Rough figures, taken from calculations and perturbed at random.

The E_m along [0 0 1] for Cu migration by the interstitial mechanism in TiO2 (P42/mnm, rutile, charge +2, unpaired electrons: 1), according to approximate HSE06, is 0.6 eV.
According to approximate HSE06, the 3D migration barrier for Zn migration by the interstitial mechanism in Si (Fd-3m, diamond-cubic, charge +2) equals 0.67 eV.
For As migration by the interstitial mechanism in Cu2O (Pn-3m, cuprite, charge -1) (remark: The lowest form's or the saddle's largest moves, in the smaller cell and then in HSE06, add up to over 0.8 Å, so HSE06's value is less sure), the 3D migration barrier expected from approximate r2SCAN is 0.76 eV.
If approximate r2SCAN is used for interstitial gold (Au_i) diffusion in wurtzite GaN (1+ charge state), the resulting E_m in the (0 0 1) plane is 0.98 eV.
Evaluating the E_m along [0 0 1] for Zn migration by the interstitial mechanism in Si2N2O (Cmc21, orthorhombic, charge +2) with approximate HSE06 gives about 0.75 eV.
Estimated 3D migration barrier for interstitial iron (Fe_i) diffusion in zinc blende BN (neutral charge state, unpaired electrons: 2) (approximate r2SCAN): about 1.01 eV.
Estimated 3D migration barrier for interstitial chlorine (Cl_i) diffusion in zinc blende GaSb (1- charge state) (approximate HSE06): 1.24 eV.
This section concerns Mo migration by the interstitial mechanism in HfSiO4 (I41/amd, zircon-type, charge +2, unpaired electrons: 2), whose E_m along [0 0 1] in approximate r2SCAN is about 0.95 eV.
At the approximate HSE06 level, the 3D migration barrier for interstitial gallium (Ga_i) diffusion in ordered zinc blende SiGe (1+ charge state) is about 1.63 eV.
